Machine-learning estimates, not calculations

ML-predicted r2SCAN+rVV10 gives Pm-3m ZrRu(100) on Pm-3m PaIr3(100) an interfacial work of separation of 5.67 J/m².
ML-predicted r2SCAN+rVV10 predicts that tin(110) grown on LaPb3(110) has an interfacial work of separation of 1.3 J/m².
ML-predicted r2SCAN+rVV10 predicts that Pm-3m TbZn(100) on Pmmn RuB2(001) has an interfacial work of separation of 4.01 J/m².
ML-predicted r2SCAN+rVV10 predicts that cadmium(0001) grown on nickel arsenide (10-11) has an interfacial work of separation of 1.67 J/m².
ML-predicted r2SCAN+rVV10 predicts that Bi2TeO5(100) grown on calcium titanate (010) has an interfacial work of separation of 1.16 J/m².
ML-predicted r2SCAN+rVV10 gives scandium monosilicide (001) grown on boron(01-12) (remark: this method failed a lab check: work of separation) an interfacial work of separation of 3.04 J/m².
ML-predicted r2SCAN+rVV10 predicts that PrHg(111) grown on dititanium nitride (210) has an interfacial work of separation of 2.5 J/m².
ML-predicted r2SCAN+rVV10 predicts that chromium dioxide (101) grown on thallium(0001) has an interfacial work of separation of 1.12 J/m².